1. AlAs₂In₉P₈ (space group R3c, no. 161): ML-r²SCAN shear modulus 35.1 GPa
2. Cu₄Ge₁₄Sc₁₅ (space group Pm, no. 6): ML-r2SCAN, quasi-harmonic to first order mean linear thermal expansion at 300 K by r2SCAN 12.2 10⁻⁶/K
3. Mg8RhPd2 (space group C2/m), (100) surface: ML-RPBE adsorption energy of OH by RPBE -1.52 eV
4. CrMgO₃ (space group P1̄, no. 2): ML-r2SCAN, quasi-harmonic to first order mean linear thermal expansion at 300 K by r2SCAN 7.9 10⁻⁶/K
5. amorphous Ge₅₀As₃S₂₆Se₂₁: ML-HSE06 (remark: a learned potential made the glass) estimated gap without tail states 1.88 eV
6. La₄Ni₃Si (space group Pmm2, no. 25): ML-r²SCAN plasma frequency 2.71 eV
7. Ca32Zn7Ni4Pd (space group C2/m): ML-r²SCAN plasma frequency 2.08 eV
8. Zn2TeO (space group R-3m), (21-34) surface: ML-r2SCAN+rVV10 surface energy 0.28 J/m2
9. amorphous 68.6SiO₂–8.7Bi₂O₃–15.1ZnO–7.6Ta₂O₅ (mol%): ML-r2SCAN with HSE06's shift (remark: a learned potential made the glass; this method failed a lab check) estimated Tauc gap 4.84 eV
10. Li2WO4 (space group C2/m), (001) surface: ML-r²SCAN ionization energy 7.54 eV
11. Ca2LaZn3 (space group Cmmm): ML-r2SCAN, quasi-harmonic to first order mean linear thermal expansion at 300 K by r2SCAN 17.9 10⁻⁶/K
12. MgCo3BrCl3F4 (space group C2/m): ML-r²SCAN electronic permittivity by r2SCAN 3.08
13. Ca23Hf4SnO32 (space group Cmmm): ML-r²SCAN estimated band gap 2.80 eV
14. amorphous Co₆₆Hf₂₂Nb₁₂: ML-r²SCAN (remark: a learned potential made the glass) density 10.79 g/cm³
15. As₃Eu₂Gd₆H₆O₂₁ (space group I2₁2₁2₁, no. 24): ML-r²SCAN estimated band gap 0.20 eV
16. AgAuO₂ (space group P2₁/c, no. 14), point defect F_O: ML-r2SCAN with HSE06 band edges (remark: further charges may be stable) transition level above valence band (0/-1) 1.24 eV
17. GeV₃Zn₂ (space group P4mm, no. 99): ML-r²SCAN plasma frequency 2.77 eV
18. IrGa contact to BP(001): ML-r2SCAN with HSE06 band edges (remark: this method failed a lab check) electron barrier 1.29 eV
19. Na₂NbTaTe₄ (space group P6₃/mcm, no. 193): ML-r²SCAN mean linear thermal expansion at 300 K 16.1 ppm/K
20. cubic PbS(110) on top of cubic NdN(100), coincidence cell 2: ML-r2SCAN+rVV10 with HSE06 band edges (remark: 4f levels left out) valence offset (film less substrate) 0.03 eV
21. Ta₄TiV₃ (110) (space group Pmmm, no. 47): an ML model of the study of adsorption in HSE06+D4 (starting from r2SCAN+rVV10's structures) adsorption energy of H by HSE06+D4 -1.19 eV
22. BaBrCNS (space group R3, no. 146): ML-r²SCAN electronic permittivity 3.21
23. AgInMgRh (space group F4̄3m, no. 216): ML-r²SCAN energy of formation -0.34 eV/atom
24. amorphous 80.2GeO₂–19.8Nb₂O₅ (mol%): ML-r2SCAN+rVV10 (remark: a learned potential made the glass) density 3.80 g/cm³
25. amorphous 90.7TiO₂–9.3P₂O₅ (mol%): ML-r²SCAN (remark: a learned potential made the glass) static dielectric constant 22.1
26. NiGe contact to α-Ga₂O₃(112̄0): ML-r²SCAN interface energy 1.49 J/m²
27. AlLiS₄Zn₂ (203̄) (space group P1̄, no. 2): ML-r²SCAN ionization energy 6.38 eV
28. W(110) bonded to wolframite-type MgWO₄(1̄11): ML-r2SCAN+rVV10 (remark: this method failed a lab check) work of separation 1.69 J/m²
29. Re₃B contact to ZnS(110): ML-r2SCAN with HSE06 band edges (remark: this method failed a lab check) electron barrier 1.24 eV
30. Hg₃O₈S₃Sb₄ (space group P2₁, no. 4): ML-r2SCAN+rVV10 estimated band gap 2.07 eV
31. monolayer arsenene on V(110): ML-r2SCAN+rVV10 with HSE06 band edges (remark: this method failed a lab check) electron barrier 0.92 eV
32. Lu electrode on a-Al₂O₃: ML-r²SCAN (remark: a learned potential made the glass; this method failed a lab check) effective work function 3.41 eV